Estimates for ideal, clean interfaces

ML-predicted r2SCAN+rVV10 predicts that K₃Sb(101̄0) with a RuAs₂(010) overlayer has a W_sep of 0.7 J/m².
ML-predicted r2SCAN+rVV10 gives the LaScO₃(001)/Pd(001) interface (remark: this method failed a lab check: a work of adhesion's change between two substrates) a W_sep of 1.6 J/m².
ML-predicted r2SCAN+rVV10 predicts that Li₂PdO₂(001) with a CaMg₂N₂(0001) overlayer has a W_sep of 0.9 J/m².
ML-predicted r2SCAN+rVV10 predicts that Fd-3m LuIr2(100) on R-3m KLaO2(10-14) (remark: this method failed a lab check: work of separation) has a W_sep of 1.5 J/m².
ML-predicted r2SCAN+rVV10 predicts that hexagonal CdSe(0001)B with a FeGa₃(111) overlayer has a W_sep of 1.4 J/m².
ML-predicted r2SCAN+rVV10 gives Pm-3m Sr3SnO(100) on Pa-3 MgTe2(100) (remark: this method failed a lab check: work of separation) a W_sep of 2 J/m².
ML-predicted r2SCAN+rVV10 gives Fm-3m Fe3Al(100) on I4/mmm RbAgO(110) (remark: this method failed a lab check: work of separation) a W_sep of 1.4 J/m².
ML-predicted r2SCAN+rVV10 gives Pm-3m RuAl(100) on Fm-3m La(100) a W_sep of 4.4 J/m².
ML-predicted r2SCAN+rVV10 gives Hf₃AlN(010) with a Nb(110) overlayer a W_sep of 4 J/m².
ML-predicted r2SCAN+rVV10 predicts that I4/mcm Hf2Si(001) on Pm-3n V3Si(100) has a W_sep of 4.5 J/m².
ML-predicted r2SCAN+rVV10 gives tetragonal MoO₂(100) with a MoP₂(010) overlayer a W_sep of 1.5 J/m².
ML-predicted r2SCAN+rVV10 predicts that K₃AuO(100) with a MoP(101̄1) overlayer (remark: this method failed a lab check: work of separation) has a W_sep of 0.8 J/m².
ML-predicted r2SCAN+rVV10 predicts that AlSb(110) with a Ti₂AlN(0001) overlayer (remark: this method failed a lab check: work of separation) has a W_sep of 2.7 J/m².
ML-predicted r2SCAN+rVV10 gives Ni₃B(001) with a TbZn(100) overlayer a W_sep of 4.1 J/m².
ML-predicted r2SCAN+rVV10 gives HgCdTe₂(100) [zincblende (110)] with an IrO₂(110) overlayer (remark: this method failed a lab check: work of separation) a W_sep of 1.4 J/m².
ML-predicted r2SCAN+rVV10 predicts that RbDyO₂(101̄4) with an Y₂C(101̄4) overlayer (remark: this method failed a lab check: work of separation) has a W_sep of 1.9 J/m².
ML-predicted r2SCAN+rVV10 gives SnS₂(0001) with a Sr(0001) overlayer (remark: this method failed a lab check: work of separation) a W_sep of 1.7 J/m².
ML-predicted r2SCAN+rVV10 gives Ag(110) with a NbSi₂(0001) overlayer a W_sep of 2.4 J/m².
ML-predicted r2SCAN+rVV10 predicts that P4/nmm LaOF(101) on Imm2 SrSi6N8(010) has a W_sep of 1.9 J/m².
ML-predicted r2SCAN+rVV10 gives NbB₂(101̄1) with a TiN(100) overlayer a W_sep of 1.8 J/m².
ML-predicted r2SCAN+rVV10 predicts that R-3 ZnSnF6(01-12) on R-3m Ba3As2O8(0001) has a W_sep of 0.3 J/m².
ML-predicted r2SCAN+rVV10 gives Al₄CO₄(110) with an YAg(110) overlayer (remark: this method failed a lab check: work of separation) a W_sep of 1.6 J/m².
ML-predicted r2SCAN+rVV10 predicts that Pm-3m Ni3Ge(111) on I4/mcm Ta2Si(112) has a W_sep of 4.5 J/m².
ML-predicted r2SCAN+rVV10 predicts that W₂C(010) with a NdCd(111) overlayer has a W_sep of 3.6 J/m².
ML-predicted r2SCAN+rVV10 predicts that Pm-3m Cu3Au(100) on Im-3 IrAs3(100) (remark: this method failed a lab check: work of separation) has a W_sep of 2.5 J/m².
ML-predicted r2SCAN+rVV10 gives Ru(0001) with an Y₂C₃(110) overlayer a W_sep of 2.8 J/m².
ML-predicted r2SCAN+rVV10 gives AuSn₄(010) with a Nb₄N₅(100) overlayer a W_sep of 1.3 J/m².
ML-predicted r2SCAN+rVV10 predicts that Mo₃Ga(110) with a Nb₃Pt(100) overlayer has a W_sep of 5.2 J/m².
ML-predicted r2SCAN+rVV10 gives ZrB₁₂(100) with a Sr₃SnO(100) overlayer a W_sep of 2.4 J/m².
ML-predicted r2SCAN+rVV10 predicts that Cu₆Sn₅(110) with a hexagonal C(0001) overlayer has a W_sep of 0.4 J/m².
ML-predicted r2SCAN+rVV10 gives FeAl₃Si₂(110) with a LaRh(010) overlayer a W_sep of 2 J/m².
ML-predicted r2SCAN+rVV10 gives hexagonal C(0001) with a V₃Sb(110) overlayer a W_sep of 1.7 J/m².